Machine-learning estimates, not calculations

monoclinic HfO2 (space group P21/c), F interstitial next to an interstitial Li atom
functional: ML-HSE06
remark: shallow levels aren't counted
+1/0 thermodynamic level (from VBM): 1.04 eV